Machine-learning estimates, not calculations

[surrogate HSE06] wurtzite GaN, 1NN complex of a single Be atom replacing Ga with the Y_Ga substitutional defect: energy gain upon Be_Ga(-1) + Y_Ga(0) → Be_Ga–Y_Ga(-1) = 0.2 eV
[ML-predicted HSE06] diamond cubic Si in Fd-3m, monovacancy neighboring an interstitial vanadium atom: binding energy (positive if they attract) (v_Si(-1) + vanadium_i(+1) → v_Si–vanadium_i(0)) = 2.79 eV
[ML-predicted HSE06] bixbyite In2O3, tin in place of one indium atom beside calcium on the indium site: pair binding energy (Ca_In(-1) + Sn_In(+1) → Ca_In–Sn_In(0)) = 0.47 eV
[surrogate HSE06] zinc-blende SiC, Pt in place of one C atom paired with interstitial Cr: Fermi-level-dependent binding energy at the valence band's top = -0.85 eV